| Crystal | Method | Remark | Work of separation W_sep [J/m^2] |
|---|---|---|---|
| R-3m RbHoS2(10-14) on Pm-3m TiIr3(110) | ML-r2SCAN+rVV10 | this method failed a lab check | 2.02 |
| F-43m GaSb(100) on I4/mmm OsAl2(001) | ML-r2SCAN+rVV10 | this method failed a lab check | 1.80 |
| Fm-3m CaSe(100) on top of Pnma BaBr2(001) | ML-r2SCAN+rVV10 | this method failed a lab check | 0.46 |
| P4/nmm TmOI(001) on top of C2/m Ga2O3(100) | ML-r2SCAN+rVV10 | this method failed a lab check | 0.28 |